Surrogate-model predictions

{"formula": "HfO2", "sg": "Pca21", "case": "C-on-Hf substitution paired with the Ta-on-Hf substitution at nearest-neighbour distance", "xc": "ML-HSE06", "binding energy in the neutral charge state [eV]": 1}
{"formula": "4H-SiC", "case": "nearest-neighbor pair of a Mn_i interstitial and a S atom occupying a C site", "xc": "ML-estimated HSE06", "binding energy (attraction positive) for S_C(+2) + Mn_i(+2) → S_C–Mn_i(+4) [eV]": -2.21}